Surrogate-model predictions

Q: What does surrogate HSE06 give for a complex of a substitutional Be impurity at the Si site and a Si monovacancy in beta-Si3N4 (#176)?
A: The E_b (> 0 is attractive) for Be_Si^0 + V_Si^0 ⇌ (Be_Si-V_Si)^0 is 1.79 eV.